Machine-learning estimates, not calculations

Crystal & Functional & Remark & Separation work [J/m2] \\
\hline
R3m InSe(0001) on I41/amd ThCl4(101) & ML-r2SCAN+rVV10 & - & 0.17 \\
V(111) grown on InN(0001)B & ML-r2SCAN+rVV10 & this method failed a lab check: work of separation & 5.44 \\